# A fitted model's guesses for materials that may not exist

Within ML-r2SCAN meta-GGA, rhombohedral Pt3TiO8 in R-3m (temperature: 300) is found to have a r2SCAN-BTE orientationally averaged lattice thermal conductivity at 300 K in the isotopically pure limit of 45 W/m·K.
Within ML-r2SCAN+U, VSb2O5 in Pnma (at 300 K) is found to have a kL (no isotope scattering) of 2.43 W/m·K.
Within ML-r2SCAN+rVV10, tetragonal Cs4Na9Tl3Sn16Te24 in P-4 (temperature: 300) is found to have a r2SCAN-BTE orientationally averaged lattice thermal conductivity at 300 K in the isotopically pure limit of 0.240 W/m·K.
Within ML-r2SCAN meta-GGA, monoclinic Sr4NF5 in C2/m (temperature: 300 K) is found to have a kL (no isotope scattering) of 2.38 W/m·K.
monoclinic Bi2OSe2 in C2/m (temperature: 300 K) was studied in ML-r2SCAN+rVV10, where its kL (no isotope scattering) equals 2.01 W/m·K.
Within ML-r2SCAN+rVV10, rhombohedral Al2Te2S in R-3m is found to have a r2SCAN-BTE orientationally averaged lattice thermal conductivity at 300 K in the isotopically pure limit of 4.9 W/m·K.
trigonal InGeAsSe in P3m1 (temperature: 300 K) was studied in ML-r2SCAN+rVV10, where its kL (no isotope scattering) equals 12.5 W/m·K.
Within ML-r2SCAN meta-GGA, orthorhombic BeCo2O4 in Pnma is found to have a r2SCAN-BTE orientationally averaged lattice thermal conductivity at 300 K in the isotopically pure limit of 75 W/m·K.
trigonal BaGeTeO6 in P-31c (temperature: 300 K) was studied in ML-r2SCAN meta-GGA, where its kL (no isotope scattering) equals 7.8 W/m·K.
Within ML-r2SCAN+rVV10, rhombohedral AlGeTe3 in R-3 is found to have a r2SCAN-BTE orientationally averaged lattice thermal conductivity at 300 K in the isotopically pure limit of 4.0 W/m·K.
trigonal CsNb(PO4)2 in P-3 (temperature: 300 K) was studied in ML-r2SCAN meta-GGA, where its kL (no isotope scattering) equals 1.41 W/m·K.
monoclinic KTlAl2Te3 in C2/m was studied in ML-r2SCAN+rVV10, where its r2SCAN-BTE orientationally averaged lattice thermal conductivity at 300 K in the isotopically pure limit equals 0.55 W/m·K.
monoclinic RbCaPS4 in P21/m (temperature: 300 K) was studied in ML-r2SCAN+rVV10, where its kL (no isotope scattering) equals 0.79 W/m·K.
Within ML-r2SCAN+rVV10, tetragonal RbIn5Se8 in P-42m is found to have a r2SCAN-BTE orientationally averaged lattice thermal conductivity at 300 K in the isotopically pure limit of 1.03 W/m·K.
Within ML-r2SCAN meta-GGA, tetragonal AuScS2 in P42/m (temperature: 300 K) is found to have a kL (no isotope scattering) of 3.22 W/m·K.
Within ML-r2SCAN meta-GGA, K2SrBe2Cl8 in P-43m (at 300 K) is found to have a kL (no isotope scattering) of 0.57 W/m·K.
Within ML-r2SCAN+U, monoclinic Lu2ZnMnO6 in P21/c (temperature: 300 K) is found to have a kL (no isotope scattering) of 4.7 W/m·K.
monoclinic GaP8As7 in P2/m was studied in ML-r2SCAN meta-GGA, where its r2SCAN-BTE orientationally averaged lattice thermal conductivity at 300 K in the isotopically pure limit equals 5.5 W/m·K.
Within ML-r2SCAN meta-GGA, triclinic Be9Al10Zn6C15 in P-1 (temperature: 300) is found to have a r2SCAN-BTE orientationally averaged lattice thermal conductivity at 300 K in the isotopically pure limit of 8.4 W/m·K.
orthorhombic CrThS3 in Pnma (temperature: 300 K) was studied in ML-r2SCAN meta-GGA, where its kL (no isotope scattering) equals 1.68 W/m·K.
orthorhombic Ti3Sn12OsO32 in Fmmm (temperature: 300) was studied in ML-r2SCAN meta-GGA, where its r2SCAN-BTE orientationally averaged lattice thermal conductivity at 300 K in the isotopically pure limit equals 20.2 W/m·K.
monoclinic PbBi2Te4 in C2/c (temperature: 300 K) was studied in ML-r2SCAN+rVV10, where its kL (no isotope scattering) equals 0.77 W/m·K.
Within ML-r2SCAN meta-GGA, tetragonal GaSeI in I41/a (temperature: 300) is found to have a r2SCAN-BTE orientationally averaged lattice thermal conductivity at 300 K in the isotopically pure limit of 0.69 W/m·K.
Sr2MgHfS5 in Cmc21 was studied in ML-r2SCAN+rVV10, where its r2SCAN-BTE orientationally averaged lattice thermal conductivity at 300 K in the isotopically pure limit equals 1.69 W/m·K.
Within ML-r2SCAN+rVV10, orthorhombic NaLiSe in Pnma (temperature: 300 K) is found to have a kL (no isotope scattering) of 3.5 W/m·K.
monoclinic Ra3(BO3)P in Pm was studied in ML-r2SCAN+rVV10, where its r2SCAN-BTE orientationally averaged lattice thermal conductivity at 300 K in the isotopically pure limit equals 1.19 W/m·K.
Within ML-r2SCAN+rVV10, trigonal Bi2Sb4Te9 in P-3m1 (temperature: 300) is found to have a r2SCAN-BTE orientationally averaged lattice thermal conductivity at 300 K in the isotopically pure limit of 1.22 W/m·K.
rhombohedral RaCuTeH6Pt in R-3 was studied in ML-r2SCAN+rVV10, where its r2SCAN-BTE orientationally averaged lattice thermal conductivity at 300 K in the isotopically pure limit equals 1.50 W/m·K.
Within ML-r2SCAN meta-GGA, LiAg5Cl6 in P-1 (temperature: 300) is found to have a r2SCAN-BTE orientationally averaged lattice thermal conductivity at 300 K in the isotopically pure limit of 0.37 W/m·K.
Within ML-r2SCAN meta-GGA, monoclinic NbOIBr in C2 (temperature: 300 K) is found to have a kL (no isotope scattering) of 7.1 W/m·K.
Within ML-r2SCAN meta-GGA, rhombohedral CaSeO3 in R3c (temperature: 300) is found to have a r2SCAN-BTE orientationally averaged lattice thermal conductivity at 300 K in the isotopically pure limit of 2.39 W/m·K.
monoclinic Mg2SnGeAs4 in P2 was studied in ML-r2SCAN meta-GGA, where its r2SCAN-BTE orientationally averaged lattice thermal conductivity at 300 K in the isotopically pure limit equals 12.1 W/m·K.